The ML-estimated ε_0 of CsNaIHgCl₃ equals 8.1.
The ML-estimated ε_0 of CaCr1.66Rh0.34O4 (Fd-3m) equals 8.7.
The ML-estimated ε_0 of Na₃AlP₂O₈ equals 7.4.
The ML-estimated ε_0 of TlAlS2 equals 24.4.